compound  space group  system  method  result
SrIn3Cu  Pmn21, no. 31  -  ML-r²SCAN+rVV10  interband ε2 (0.75 eV) 39.8
BeZnSi2As4  I-4  at 300 K  ML-r2SCAN  lattice thermal conductivity in 100 nm grains 12.0 W/(m K)
Pd4In3Si  Pmm2, no. 25  -  ML-r2SCAN  daylight through a 10 nm film 27.1 %
Ce4AuAsSe2  P2/m  -  ML-r²SCAN+rVV10  reflectance (dip in reflectance) 23.4 %
ZnIn2Te2S2  C2, no. 5  -  ML-r²SCAN+rVV10  vibrational free energy (600 K) -187 meV/atom
CoVO4  Cmcm, no. 63  -  ML-r²SCAN+U  mean field temperature 29 K
SmIrZn  P-62m, no. 189  -  ML-r2SCAN  mean interband ε2 from 800 to 2500 nm 44.1
lanthanum(III) selenite  P21/c, no. 14  -  ML-r²SCAN shifted to the HSE06 gap + SOC  Abbe number 36.3